{"compound": "W (110)/rutile-type GeO2 (100)", "method": "ML-r²SCAN+rVV10 with HSE06 band edges", "electron injection barrier [eV]": 0.27}
{"compound": "Zr (0001)/LiF (001)", "method": "ML-r²SCAN+rVV10 with HSE06 band edges", "electron injection barrier [eV]": 4.80}